Rough figures, taken from calculations and perturbed at random

hafnon, HfSiO4, P on Si's site next to a vacancy of Hf by approximate HSE06 (remark: P_Si–v_Hf(-5) may not be converged; P_Si–v_Hf can rearrange into a lower defect) → -3/-5 level below the conduction band minimum 0.96 eV
zinc-blende SiGe, complex of As at a Si site and P on the Ge site, an ordered alloy by approximate HSE06 (remark: As_Si–P_Ge can rearrange into a lower defect) → binding energy (attraction positive) for As_Si(+1) + P_Ge(+1) + 2 e⁻ → As_Si–P_Ge(0) 0.88 eV
periclase (MgO), one Ga atom in place of a host Mg atom next to F substituting for O by approximate HSE06 → transition level above valence band (+2/0) 5.26 eV
monoclinic HfO2 (P21/c), S on O's site next to interstitial O by approximate HSE06 (remark: S_O–O_i(+2) has rearranged away from the named sites) → binding energy (positive if they attract) (Fermi level at mid-gap) 1.2 eV
Si2N2O (Cmc21), nearest-neighbor pair of a vacant O site and F at an O site by approximate HSE06 → distance of the +1/-1 level below the conduction band 2.63 eV
SiC, +2 state of interstitially diffusing Ru, 3C by approximate r2SCAN → rate-limiting migration barrier (in all three dimensions) 2.95 eV
corundum (Al2O3), Cl_O-Si_Al complex by approximate HSE06 (remark: Cl_O–Si_Al(-2) has rearranged away from the named sites; the host may rearrange around Cl_O–Si_Al(-2)) → transition level for -1/-2 relative to the VBM 7.72 eV
Hf0.5Zr0.5O2 in hafnia's polar orthorhombic form, with Hf and Zr in alternate (001) planes, one W atom in place of a host Hf atom directly beside an extra H atom between lattice sites by approximate HSE06 → (+3/+2) level measured from the valence band maximum 2.86 eV
molybdenite (MoS2) (P63/mmc), nearest-neighbor pair of tantalum in place of one molybdenum atom and phosphorus at a sulfur site by approximate HSE06 → location of ε(0/-1) above the valence band edge 0.43 eV
alpha-GaN, Zn at a Ga site next to a F atom at an interstitial site by approximate HSE06 (remark: Zn_Ga–F_i can rearrange into a lower defect) → ε(-1/-2) referenced to the valence band edge 1.09 eV
crystalline InGaZnO4, with Ga and Zn ordered in rows, Li at a site normally held by Zn immediately neighbouring one H atom in an interstitial position by approximate HSE06 → binding energy associated with Li_Zn(0) + H_i(+1) → Li_Zn–H_i(+1) 0.36 eV
GaAs, S_As with a neighbouring V_As carrying total charge -2, zinc-blende by approximate r2SCAN → migration barrier (in all three dimensions) 3.24 eV
silicon, C on Si's site next to C on Si's site by approximate HSE06 → -1/-2 level, VBM-referenced 1.2 eV
wurtzite BeO, +4 state of Ti in interstitial configuration by approximate HSE06 (remark: In r2SCAN another form that isn't compact lies up to 0.1 eV below the one that the barrier counts from) → energy barrier for diffusion (excluding formation) (within the (0 0 1) plane) 1.55 eV
bixbyite In2O3, mobile interstitial Cl [+1] by approximate r2SCAN → activation energy for migration (in all three dimensions) 1.59 eV
wurtzite AlN, S_N substitution paired with substitutional Si on the Al sublattice by approximate HSE06 (remark: at or just beyond a band edge in HSE06) → 0/-2 charge-state transition energy above the VBM 5.86 eV